Neural-network predictions for real and hypothetical materials (not first-principles results)

a-Ge20As18Si13Se49
functional: an ML model of a learned potential
density (d): 4.01 g cm⁻³

amorphous 63.8SiO2-22.7Y2O3-13.5TiO2 (mol%)
functional: an ML model of a learned potential
density (d): 3.53 g cm⁻³

a-Sb39As11Ge21Se29
functional: an ML model of a learned potential
density (d): 5.32 g cm⁻³

amorphous As89Ti11 oxynitride with 37% N
functional: an ML model of a learned potential
density (d): 4.07 g cm⁻³